Surrogate-model predictions

Compound & Method & Remark & Work of separation [J/m²] \\
\hline
I4/mcm W2B(101) on Pm-3m CoAl(100) & surrogate r²SCAN+rVV10 & - & 6.53 \\
NbB (111) with a HfSi$_{2}$ (010) overlayer & surrogate r²SCAN+rVV10 & - & 4.48 \\
MgB$_{2}$ (0001) with an Ag (110) overlayer & surrogate r²SCAN+rVV10 & - & 2.44 \\
Cu$_{3}$Al (100) with a Tm (0001) overlayer & surrogate r²SCAN+rVV10 & - & 3.25 \\
P63/mmc NiSb(10-10) on Fd-3m LaMg2(111) & surrogate r²SCAN+rVV10 & - & 2.31 \\
Nb$_{3}$Pt (110) with a VRh$_{3}$ (100) overlayer & surrogate r²SCAN+rVV10 & - & 4.9 \\
OsAl$_{2}$ (110) with a MgAu (110) overlayer & surrogate r²SCAN+rVV10 & this method failed a lab check: work of separation & 2.56 \\
Rh (001) deposited on anti-CdI2-type Ta$_{2}$C (01$\bar{1}$2) & surrogate r²SCAN+rVV10 & this method has passed no lab check, and failed one on pairs that react & 5.01 \\